ML estimates (not simulated directly)

Within an ML model of a learned potential, Si–Sr–O–N glass (32.9 at.% Si, 2.1 at.% Sr, 59.1 at.% O and 5.8 at.% N) is found to have a density of 2.4 g/cm³.
Ge–Ta–La–O–N glass (15.2 at.% Ge, 14.5 at.% Ta, 6.5 at.% La, 38.2 at.% O and 25.5 at.% N) was studied in an ML model of a learned potential, where its density equals 6.1 g/cm³.
GeAsSbSe glass (atomic ratio Ge:As:Sb:Se = 15:14:31:40) was studied in an ML model of a learned potential, where its density equals 5.1 g/cm³.
Within an ML model of a learned potential, AlSbTeSe glass (atomic ratio Al:Sb:Te:Se = 11:22:22:45) is found to have a density of 5.1 g/cm³.
Within an ML model of a learned potential, amorphous Sr53Se40Al7 oxide is found to have a density of 4.1 g/cm³.
GeSbS glass (atomic ratio Ge:Sb:S = 24:26:50) was studied in an ML model of a learned potential, where its density equals 3.9 g/cm³.
amorphous Ge18Si6Se43Te33 was studied in an ML model of a learned potential, where its density equals 4.4 g/cm³.
GeSbSeS glass (atomic ratio Ge:Sb:Se:S = 4:22:55:19) was studied in an ML model of a learned potential, where its density equals 4.5 g/cm³.
amorphous Si51Y31Ti9Al9 oxide was studied in an ML model of a learned potential, where its density equals 3.3 g/cm³.
Si–Sr–Mg–Ti–O glass (20.5 at.% Si, 13.5 at.% Sr, 2.3 at.% Mg, 2.3 at.% Ti and 61.4 at.% O) was studied in an ML model of a learned potential, where its density equals 3.3 g/cm³.
Within an ML model of a learned potential, AsTeSe glass (atomic ratio As:Te:Se = 39:43:18) is found to have a density of 5.1 g/cm³.
Within an ML model of a learned potential, Si–Sr–Ti–O–N glass (26.5 at.% Si, 7.2 at.% Sr, 4.2 at.% Ti, 49.1 at.% O and 13 at.% N) is found to have a density of 3.0 g/cm³.